These calculated values have been blurred a little, so none is exact

Q: What does approximate hybrid DFT (HSE06) give for the oxygen vacancy paired with nitrogen incorporated on the oxygen sublattice in sapphire (Al₂O₃)?
A: The complex binding energy (N_O⁻ + V_O⁺ ⇌ (N_O–V_O)⁰, positive means attraction) is 0.7 eV.

Task: estimate the approximate hybrid DFT (HSE06) result for a hydrogen interstitial paired with boron incorporated on the carbon sublattice in 4H-SiC.
Answer: complex binding energy (B_C⁻ + Hᵢ⁻ ⇌ (B_C–Hᵢ)²⁻, positive means attraction) -0.65 eV

Q: What does approximate hybrid DFT (HSE06) give for an oxygen self-interstitial paired with hafnium incorporated on the indium sublattice in monoclinic InGaZnO₄ (P2/m) (long-range-ordered alloy)?
A: The complex binding energy (Hf_In⁺ + Oᵢ⁰ ⇌ (Hf_In–Oᵢ)⁺, positive means attraction) is 0.07 eV.

Q: What does approximate hybrid DFT (HSE06) give for silicon incorporated on the gallium sublattice paired with silicon incorporated on the gallium sublattice in wurtzite GaN (P6₃mc)?
A: The complex binding energy (neutral pair from neutral constituents, positive means attraction) is -0.26 eV.